formula	functional	remark	result
ZnSe<sub>0.8125</sub>S<sub>0.1875</sub>/In<sub>0.1875</sub>Al<sub>0.6875</sub>Ga<sub>0.125</sub>P heterojunction, coherently strained to (110)-oriented GaAs	ML-HSE06 + spin-orbit coupling	this method failed a lab check	barrier height for electrons going from ZnS<sub>0.1875</sub>Se<sub>0.8125</sub> to In<sub>0.1875</sub>Al<sub>0.6875</sub>Ga<sub>0.125</sub>P 0.08 eV
Al<sub>0.375</sub>Ga<sub>0.625</sub>As<sub>0.25</sub>Sb<sub>0.75</sub>/In<sub>0.125</sub>Al<sub>0.625</sub>Ga<sub>0.25</sub>Sb heterojunction, coherently strained to (001)-oriented InP	ML-HSE06 + spin-orbit coupling	this method failed a lab check	barrier height for electrons going from Al<sub>0.375</sub>Ga<sub>0.625</sub>As<sub>0.25</sub>Sb<sub>0.75</sub> to In<sub>0.125</sub>Al<sub>0.625</sub>Ga<sub>0.25</sub>Sb -0.12 eV
Cd<sub>0.5</sub>Hg<sub>0.5</sub>Se/AlSb<sub>0.8125</sub>As<sub>0.1875</sub> heterojunction, coherently strained to (001)-oriented ZnTe	ML-HSE06 + spin-orbit coupling	this method failed a lab check	barrier height for electrons going from Hg<sub>0.5</sub>Cd<sub>0.5</sub>Se to AlAs<sub>0.1875</sub>Sb<sub>0.8125</sub> 1.58 eV
Cd0.8125Mg0.1875Se/GaSb on GaSb(001)	ML-HSE06 + spin-orbit coupling	this method failed a lab check	barrier height for electrons going from Cd<sub>0.8125</sub>Mg<sub>0.1875</sub>Se to GaSb 0.47 eV
Ga<sub>0.3125</sub>In<sub>0.6875</sub>P/GaSb<sub>0.125</sub>As<sub>0.875</sub> heterojunction, coherently strained to (001)-oriented In<sub>0.375</sub>Al<sub>0.625</sub>As	ML-HSE06 + spin-orbit coupling	this method failed a lab check	barrier height for electrons going from In<sub>0.6875</sub>Ga<sub>0.3125</sub>P to GaAs<sub>0.875</sub>Sb<sub>0.125</sub> -0.15 eV
Ge<sub>0.59375</sub>Si<sub>0.40625</sub>/Ge<sub>0.65625</sub>Si<sub>0.34375</sub> heterojunction, coherently strained to (001)-oriented Ge<sub>0.96875</sub>Sn<sub>0.03125</sub>	ML-HSE06 + spin-orbit coupling	this method failed a lab check	barrier height for electrons going from Si<sub>0.40625</sub>Ge<sub>0.59375</sub> to Si<sub>0.34375</sub>Ge<sub>0.65625</sub> 0.06 eV
Ga<sub>0.875</sub>In<sub>0.125</sub>As/Mg<sub>0.9375</sub>Hg<sub>0.0625</sub>S heterojunction, coherently strained to (001)-oriented GaAs<sub>0.25</sub>P<sub>0.75</sub>	ML-HSE06 + spin-orbit coupling	this method failed a lab check	barrier height for electrons going from In<sub>0.125</sub>Ga<sub>0.875</sub>As to Hg<sub>0.0625</sub>Mg<sub>0.9375</sub>S 0.17 eV
AlP<sub>0.9375</sub>As<sub>0.0625</sub>/In<sub>0.125</sub>Al<sub>0.125</sub>Ga<sub>0.75</sub>P heterojunction, coherently strained to (110)-oriented GaAs	ML-HSE06 + spin-orbit coupling	this method failed a lab check	barrier height for electrons going from AlAs<sub>0.0625</sub>P<sub>0.9375</sub> to In<sub>0.125</sub>Al<sub>0.125</sub>Ga<sub>0.75</sub>P 0.37 eV
Al<sub>0.75</sub>Ga<sub>0.25</sub>As<sub>0.75</sub>Sb<sub>0.25</sub>/Al<sub>0.25</sub>Ga<sub>0.75</sub>As<sub>0.875</sub>Sb<sub>0.125</sub> heterojunction, coherently strained to (001)-oriented AlAs<sub>0.4375</sub>P<sub>0.5625</sub>	ML-HSE06 + spin-orbit coupling	this method failed a lab check	barrier height for electrons going from Al<sub>0.75</sub>Ga<sub>0.25</sub>As<sub>0.75</sub>Sb<sub>0.25</sub> to Al<sub>0.25</sub>Ga<sub>0.75</sub>As<sub>0.875</sub>Sb<sub>0.125</sub> 0.26 eV
AlP<sub>0.6875</sub>As<sub>0.3125</sub>/Ga<sub>0.6875</sub>Al<sub>0.3125</sub>As heterojunction, coherently strained to (001)-oriented In<sub>0.048</sub>Ga<sub>0.952</sub>As	ML-HSE06 + spin-orbit coupling	this method failed a lab check	barrier height for electrons going from AlAs<sub>0.3125</sub>P<sub>0.6875</sub> to Al<sub>0.3125</sub>Ga<sub>0.6875</sub>As 0.45 eV
AlAs<sub>0.25</sub>P<sub>0.4375</sub>Sb<sub>0.3125</sub>/Al<sub>0.625</sub>In<sub>0.375</sub>P heterojunction, coherently strained to (110)-oriented GaAs	ML-HSE06 + spin-orbit coupling	this method failed a lab check	barrier height for electrons going from AlAs<sub>0.25</sub>P<sub>0.4375</sub>Sb<sub>0.3125</sub> to In<sub>0.375</sub>Al<sub>0.625</sub>P 0.15 eV
In0.625Ga0.375As0.375P0.625/Al0.25Ga0.75As0.25Sb0.75 on InAs(001)	ML-HSE06 + spin-orbit coupling	this method failed a lab check	barrier height for electrons going from In<sub>0.625</sub>Ga<sub>0.375</sub>As<sub>0.375</sub>P<sub>0.625</sub> to Al<sub>0.25</sub>Ga<sub>0.75</sub>As<sub>0.25</sub>Sb<sub>0.75</sub> 0.54 eV
In<sub>0.3125</sub>Ga<sub>0.6875</sub>P<sub>0.5625</sub>Sb<sub>0.4375</sub>/AlP heterojunction, coherently strained to (110)-oriented GaAs	ML-HSE06 + spin-orbit coupling	this method failed a lab check	barrier height for electrons going from In<sub>0.3125</sub>Ga<sub>0.6875</sub>P<sub>0.5625</sub>Sb<sub>0.4375</sub> to AlP -0.16 eV
AlP/Cd<sub>0.5</sub>Zn<sub>0.5</sub>S heterojunction, coherently strained to (001)-oriented GaAs	ML-HSE06 + spin-orbit coupling	this method failed a lab check	barrier height for electrons going from AlP to Zn<sub>0.5</sub>Cd<sub>0.5</sub>S -0.09 eV
InP/In0.8125Ga0.1875As0.1875P0.8125 on GaAs(001)	ML-HSE06 + spin-orbit coupling	this method failed a lab check	barrier height for electrons going from InP to In<sub>0.8125</sub>Ga<sub>0.1875</sub>As<sub>0.1875</sub>P<sub>0.8125</sub> -0.01 eV
GaP<sub>0.375</sub>As<sub>0.625</sub>/MgS heterojunction, coherently strained to (110)-oriented ZnSe	ML-HSE06 + spin-orbit coupling	this method failed a lab check	barrier height for electrons going from GaAs<sub>0.625</sub>P<sub>0.375</sub> to MgS 0.42 eV